{"compound": "YMg3Al9VI29", "space_group": "P21/c", "method": "ML-r²SCAN+U+rVV10", "hole effective mass [m_e]": 18.1}
{"compound": "Pd2OF2", "space_group": "I41/amd", "method": "ML-r²SCAN", "hole effective mass [m_e]": 3.13}
{"compound": "CrSi10H2O14", "space_group": "P4/mmm", "method": "ML-r²SCAN+U+rVV10", "hole effective mass [m_e]": 8.5}
{"compound": "KMnH3", "space_group": "P63/mmc", "method": "ML-r²SCAN", "hole effective mass [m_e]": 3.7}
{"compound": "Mg2NiNb2O8", "space_group": "P-6c2", "method": "ML-r²SCAN", "hole effective mass [m_e]": 4.9}
{"compound": "AlCl3", "space_group": "Pnma", "method": "ML-r²SCAN", "hole effective mass [m_e]": 4.2}
{"compound": "Si4ON5H", "space_group": "Cm", "method": "ML-r²SCAN, averaged at 300 K, over all directions", "average hole effective mass [m_e]": 2.50}
{"compound": "K2Al2SnO6", "space_group": "C2/m", "method": "ML-r²SCAN", "hole effective mass [m_e]": 3.04}